Rough figures, taken from calculations and perturbed at random

- monoclinic HfO2 in P21/c, Sc on Hf's site: approximate HSE06 acceptor level (1-/0) above E_v 0.4 eV
- 4H-SiC in P63mc, C on Si's site next to Mg on Si's site: approximate HSE06 acceptor level (1-/0) above E_v 1.06 eV